At the ML-r²SCAN+U and HSE06 level, Ni₂As₂O₅ in P-1 shows an integrated intensity of the strongest infrared absorption band of 912 km/mol.
At the ML-r2SCAN level, Cu₆CaCoO₈ in P4/mmm shows a bandwidth of the spin-wave dispersion of 180 meV.